{"formula": "YLaSI2Cl2O4(010) surface", "sg": "P2, No. 3", "xc": "ML-RPBE", "adsorption energy of NH3 by RPBE [eV]": -0.83}
{"formula": "BeHfSi(0001) surface", "sg": "P63/mmc, No. 194", "xc": "ML-r²SCAN", "adsorption energy of O by r2SCAN [eV]": -3.51}
{"formula": "GaHgAgTe3(010) surface", "sg": "Cm, No. 8", "xc": "an ML model of the study of adsorption in HSE06+D4 (starting from r²SCAN+rVV10's structures)", "adsorption energy of CO by HSE06+D4 [eV]": -0.31}
{"formula": "gamma′-tetranickel nitride(100) surface", "xc": "ML-RPBE", "adsorption energy of H by RPBE [eV]": -0.50}
{"formula": "CuIr5Er2B2(100) surface", "sg": "P4/mbm, No. 127", "xc": "ML-RPBE", "adsorption energy of O by RPBE [eV]": -0.92}
{"formula": "TiMg2Mo", "sg": "F-43m", "case": "(110) surface", "xc": "an ML model of the study of adsorption in HSE06+D4 (starting from r²SCAN's structures)", "adsorption energy of S by HSE06+D4 [eV]": -3.23}
{"formula": "Ca5Ge5In", "sg": "P-6m2", "case": "(0001) surface", "xc": "ML-RPBE", "adsorption energy of N by RPBE [eV]": -0.11}
{"formula": "Ti3SnMoPb3N2O6", "sg": "Pmm2", "case": "(010) surface", "xc": "ML-RPBE", "adsorption energy of O by RPBE [eV]": 1.11}